Wherever a method is named below, the value is a machine-learned estimate of what it would give, not a calculation or measurement. Some random noise has been added.

The work of separation for the interface between Tl(0001) and B-ended CuAl2-type W2B(001) containing 4.9 atoms of C per square nanometre (remark: not checked against measurements), according to ML-r2SCAN, is 1.0 J/m2.
For Mg(0001) bonded to rock salt-type MgO(001) with 3.1 atoms of H per square nanometre in between (remark: not checked against measurements), the ML-r2SCAN work of separation is 0.4 J/m2.
Our ML-r2SCAN estimate of the work of separation after relaxation for Au(111) on Ta-ended Ta2N(0001) (ε-Fe2N structure) with Cl at a coverage of 1.00 ML trapped beneath the film (remark: not checked against measurements) is 0.28 J/m².
In the ML-r2SCAN+rVV10 description of the W(110)-on-B-ended CuAl2-type Mo2B(001) interface carrying F impurities at 9.8e14 cm⁻² (remark: this method has passed no lab check, and failed one on pairs that react), the work of adhesion (energy per area to part the interface into relaxed surfaces, leaving the impurity where the energy is lower) is 0.21 J/m².
We report the ML-r2SCAN relaxed work of separation (cost per unit area of detaching the film, with the impurity on the more favourable face) for the Ag(001)/MoB2(10-14) (rhombohedral MoB2 structure) interface after the addition of Si at 0.56 monolayer coverage (remark: not checked against measurements) as 1.71 J/m2.
Based on ML-r2SCAN+rVV10, the relaxed separation work (lower of the values for leaving the impurity on the film or on the substrate) for an overlayer of Be(0001) on YB2(10-11) (aluminium diboride structure) with Cl at a coverage of 1/3 ML at the buried interface (remark: this method has passed no lab check, and failed one on pairs that react) is estimated at 0.4 J/m².
Evaluating the relaxed work of separation (cost per unit area of detaching the film, with the impurity on the more favourable face) for an interface holding 3.2 atoms/nm² of O between Pt(001) and ZrSiO4(100) (zircon structure) (remark: not checked against measurements) with ML-r2SCAN gives 0.61 J/m2.
As for V-ended VB2(0001) (aluminium diboride structure) coated with Pt3Sn(111), with 9.0 atoms/nm² of S at the boundary (remark: this method has passed no lab check, and failed one on pairs that react), the work of separation (relaxed, with the impurity staying on whichever surface gives the lower energy) with ML-r2SCAN+rVV10 comes out at 1.2 J/m2.
